Estimates, from a fitted model

For each compound: ML-estimated bandgap [eV]; ML-estimated energy of formation [eV/atom]
SrAlBO3F2 7.76, -3.50
Hg₂BaP₂ 0.84, -0.55
NdMnSe0.6O2.4 [Pnma] 1.47, -2.68
Cu₁.₇₈Ag₀.₂₂ZnSnSe₄ 1.00, -0.48
Ge2.4Ti0.6O5 3.15, -2.08
PbBiO₁.₅S₀.₅Cl [I4/mmm] 1.95, -1.21
Ag₃AlCs₃F₉ 4.09, -2.55
Li₂Ba₃Se₄ 3.06, -2.00
K₉.₆Rb₀.₄Zn₄Si₄S₁₇ 3.81, -1.30
B₀.₉₅Sn₀.₀₅PS₄ 2.74, -0.41
ZnRb₂Ge₃S₈ 3.23, -0.86
Cd0.75Zn0.25Te 1.63, -0.52
PbK₄Te₃O 1.13, -1.05
Ba2MgO5 3.77, -2.34
Rb2Pd0.25Cu0.75Br4 1.44, -1.37
Ba3CdBi2O9 1.90, -2.02